Calculated results with some random noise added

Crystal & Symmetry & System & Functional & Remark & Energy barrier for three-dimensional migration [eV] \\
\hline
bixbyite scandium oxide & Ia3̄ & migration of the Ta interstitial, charge state +5 & approximate DFT (r2SCAN) & r2SCAN's barrier changed by -0.33 eV from the smaller supercell to the larger, so it may not be converged in the cell's size & 3.09 \\